Crystal, Symmetry, System, Functional, Remark, Result
NaRa2PO2N2, Cmc21, -, ML-r²SCAN+rVV10, -, estimated band gap 2.49 eV
amorphous Ge0.55Si0.36Sb0.09, -, -, ML-r²SCAN+D3, a learned potential made the glass, estimated band gap excluding tail states 1.44 eV
Ba2CaTeO6, I4/m, -, ML-r2SCAN, without LO-TO splitting, highest phonon wavenumber at q = 0 (without LO–TO splitting) 744 1/cm
cubic Ir(111) contact on orthorhombic BaCu2S2(001), -, -, ML-r²SCAN+rVV10 with HSE06 band edges, this method failed a lab check, electron barrier height 1.55 eV
SrTiO3/La0.5Y0.5InO3 on PbHfO3(001), -, -, an ML model of a dielectric-dependent hybrid + SOC, this method failed a lab check, conduction band offset of La0.5Y0.5InO3 with respect to SrTiO3 1.19 eV
Rb6La2AgAs4Au3, P213, -, ML-r²SCAN+rVV10, -, hole effective mass 3.7 m_e
C15H11FSb2O3S, P-1, -, ML-r²SCAN+rVV10, -, estimated band gap 2.77 eV
Sr2Sn(001) surface, Pnma, from the bulk band edges, ML-r2SCAN, -, VBM depth below vacuum 2.52 eV
amorphous Si65Sr25Y10 oxide, -, -, ML-r²SCAN with HSE06's shift, a learned potential made the glass; this method failed a lab check, estimated Tauc gap 6.42 eV
Ca5Cr2N7, P41, -, ML-r2SCAN, -, estimated band gap 0.80 eV
K3AsSe4(001) surface, Pnma, from the bulk band edges, ML-r²SCAN+rVV10, -, VBM depth below vacuum 4.53 eV
Ba2ZnO3, C2/c, -, ML-r2SCAN, -, static relative permittivity 18.7